# Output of a DFT surrogate for known or invented materials (not simulated directly)

According to ML-hybrid DFT (HSE06), Mg5BeTe6SO in R3m has an estimated band gap of 0.63 eV.
At the ML-hybrid DFT (HSE06) level, the barium silver oxide Ba2Ag2O5 in Pbam shows an estimated band gap of 0.07 eV.
At the ML-hybrid DFT (HSE06) level, Sn3O5Te in P-6m2 shows an estimated band gap of 0.00 eV.
According to ML-hybrid DFT (HSE06), the silver mercury gallium sulfide AgHg2GaS4 in I-4 has an estimated band gap of 1.14 eV.